Estimates, from a fitted model

compound | ML-estimated band gap [eV]
Ca1.98Ba0.02GeO4 is 5.41
K3SrLi3B2Te7 is 2.22
MgTi3S7 is 0.67
In2SiTe3 is 0.71
Sr2ReO4 (I4/mmm) is 0.90
KSe (I4/mcm) is 1.73
Ca2PBr is 2.61
Al2NiSe4 is 1.32
B12H12IO3 is 5.38
HoSr2NbO6 is 3.91
CaSiZnSe4 is 3.08
Ge0.02TeAl0.98 is 1.92
Na0.75AlAg0.25GeO4 is 4.28
I6Na2Te is 1.60
RbSn0.95Hf0.05AsO5 is 3.96
Sm1.97Er0.03Ti2O7 is 3.54
Cs8Pd3I6Br14 is 1.34
Al5CdSnSbS8 is 2.58
In0.75Ga0.25SnAsTe is 0.49
SrTeS4 is 2.12
Ba2O2Sb2Se3 is 1.74
Sr16SnH22Br6O2F2 is 3.07
Sn0.25Si0.75S2 is 3.03
BaLuP5Rh2O18 is 2.60